- Li7Nb5SnWS3O18 [R3m]: ML-r2SCAN elastic shear modulus 53 GPa
- Ta [Im-3m], dilute Sc solute: ML-r2SCAN dissolution energy from the elemental solute 0.85 eV
- bilayer PbF4: ML-r2SCAN+rVV10 (remark: this method failed a lab check) work of adhesion 0.437 J/m2
- Tl2SnRh10S18 [P-1]: ML-r2SCAN bulk modulus K 64 GPa
- CaLaRh2Ga4 [Amm2], La_Rh–Rh_La double antisite, charge: 0: ML-r2SCAN antisite pair formation energy (nearby sites) 2.68 eV
- BaSrNd4O8 [R-3]: ML-r2SCAN high-frequency dielectric constant 3.92
- Mg2SnGeN4 [Pmn2_1], (010) slab: an ML model of the study of adsorption in HSE06+D4 (starting from r2SCAN+rVV10's structures) ΔE_S* (HSE06+D4) -0.40 eV
- Fr2TlYF6 [Fm-3m]: ML-r2SCAN conduction-band effective mass 0.77 m₀
- MnTi2N3 [I4/mmm], (101) slab: ML-r2SCAN surface energy 1.74 J/m2
- amorphous Nb86Zr14 oxide: ML-r2SCAN+rVV10 (remark: a learned potential made the glass) Young's modulus (Y) 72 GPa
- YFeAl3 [Pnma]: ML-r2SCAN intrinsic resistivity at 300 K 61 μΩ-cm
- amorphous Fe57B36N4Ta3: ML-r2SCAN (remark: a learned potential made the glass) formation energy E_f -0.04 eV/atom
- amorphous Nb39Al26La20Si15 oxide: ML-r2SCAN+rVV10 (remark: a learned potential made the glass) density 4.40 g/cm³
- junction between In0.25Ga0.75As0.0625Sb0.9375 and AlAs on a (001) GaSb substrate: ML-HSE06 + spin-orbit coupling (remark: this method failed a lab check) VBO (In0.25Ga0.75As0.0625Sb0.9375 − AlAs) 0.88 eV
- As solute in Ti at 500 K: ML-r2SCAN ΔG_seg at grain boundaries -0.47 eV
- Ca2Ge3Zn8Al6 [P-1], (010) slab: ML-r2SCAN surface energy 0.81 J/m2
- Ge17Si18Sb17Te33Se15 glass (at.%): ML-r2SCAN+D3 (remark: a learned potential made the glass) energy of formation 0.00 eV/atom
- Hf4Fe3Al16 [P4/mmm]: ML-r2SCAN plasma frequency ω_p 2.19 eV
- As18Se30S52 glass (at.%): ML-r2SCAN+D3 (remark: a learned potential made the glass) energy of formation 0.04 eV/atom
- MoO2(100) (P4_2/mnm)/RuTe2(100) (Pa-3) contact: ML-r2SCAN+rVV10 with HSE06 band edges (remark: this method failed a lab check) φ_Bn -0.16 eV
- CaTi4Rh5 [P4/mmm]: ML-r2SCAN predicted bandgap energy 0.00 eV
- Cmc21 Mg2PN3(100) on P42/mnm GeO2(110): ML-r2SCAN+rVV10 with HSE06 band edges VBO (Mg2PN3 − GeO2) 2.95 eV
- RbTmS2(10-14) (R-3m) covered by Cu2ZnSiTe4(001) (I-42m): ML-r2SCAN+rVV10 (remark: this method failed a lab check) interfacial work of separation 0.60 J/m2
- Nb9O2S8 [P-1], (001) slab: ML-r2SCAN electron work function 4.28 eV